Predictions of a model fitted to DFT for real and hypothetical materials.

| Formula | Space group | Case | Functional | Remark | Energy of defect formation with the Fermi level at the gap centre [eV] |
|---|---|---|---|---|---|
| triclinic Ga1 Lu5 Te9 | P-1 | antisite Ga on the Lu sublattice (GaLu), at the defect's most favorable μ limit | ML-r²SCAN with HSE06 band edges | further charges may be stable | 0.7 |